Rough figures, taken from calculations and perturbed at random

At the approximate HSE06 level, a germanium-for-lanthanum substitution complexed with an yttrium-for-lanthanum substitution (GeLa–YLa) in hexagonal lanthanum oxide (P-3m1) shows a complex binding energy for Fermi level in the middle of the gap (positive means attraction) of -0.07 eV.

According to approximate HSE06, a vacancy of Al next to a vacancy of O in theta-Al2O3 (C2/m) (remark: v_Al(-3) may not be converged) has a complex binding energy for v_Al[-3] + v_O[+2] ⇌ (v_Al–v_O)[-1] (positive means attraction) of 4.22 eV.

According to approximate HSE06, Te on As's site next to a vacancy of Al in zinc-blende AlAs (F-43m) (remark: v_Al(+1) can rearrange into a lower defect; v_Al can rearrange into a lower defect) has a complex binding energy for Fermi level at the valence band maximum (positive means attraction) of 0.6 eV.

At the approximate HSE06 level, a chlorine-for-oxygen substitution complexed with a magnesium-for-gallium substitution (ClO–MgGa) in monoclinic gallium oxide shows a complex binding energy for Cl_O[+1] + Mg_Ga[-1] ⇌ (Cl_O–Mg_Ga)[0] (positive means attraction) of 0.43 eV.

According to approximate HSE06, a substitutional sulfur atom complexed with a substitutional tin atom (SC–SnC) in diamond (carbon) has a complex binding energy for Fermi level at the valence band maximum (positive means attraction) of -1.35 eV.

At the approximate HSE06 level, an arsenic-for-silicon substitution complexed with a germanium-for-silicon substitution (AsSi–GeSi) in alpha-quartz silica (P3_221) shows a complex binding energy for neutral defects (positive means attraction) of -0.16 eV.

At the approximate HSE06 level, Lu on Hf's site next to Zr on Hf's site in monoclinic HfO2 (P21/c) shows a complex binding energy for neutral defects (positive means attraction) of -0.36 eV.

According to approximate HSE06, a tungsten-for-hafnium substitution complexed with an yttrium-for-hafnium substitution (WHf–YHf) in ordered Hf0.5Zr0.5O2 (Pc) (ordered alloy) has a complex binding energy for W_Hf[0] + Y_Hf[-1] ⇌ (W_Hf–Y_Hf)[-1] (positive means attraction) of -0.02 eV.

At the approximate HSE06 level, a gallium-on-zinc antisite defect complexed with a gallium-on-zinc antisite defect (GaZn–GaZn) in IGZO (InGaZnO4) (P2/m) (ordered alloy) shows a complex binding energy for neutral defects (positive means attraction) of -0.43 eV.

At the approximate HSE06 level, Ge on Zr's site next to N on O's site in monoclinic ZrO2 (P21/c) shows a complex binding energy for Ge_Zr[0] + N_O[-1] ⇌ (Ge_Zr–N_O)[-1] (positive means attraction) of 0.2 eV.

According to approximate HSE06, a lithium-for-gallium substitution complexed with a tin-for-gallium substitution (LiGa–SnGa) in wurtzite gallium nitride (P6_3mc) has a complex binding energy for Li_Ga[-2] + Sn_Ga[+1] ⇌ (Li_Ga–Sn_Ga)[-1] (positive means attraction) of 0.82 eV.

According to approximate HSE06, a boron-for-aluminum substitution complexed with a calcium-for-aluminum substitution (BAl–CaAl) in wurtzite aluminum nitride has a complex binding energy for B_Al[0] + Ca_Al[-1] ⇌ (B_Al–Ca_Al)[-1] (positive means attraction) of 0.74 eV.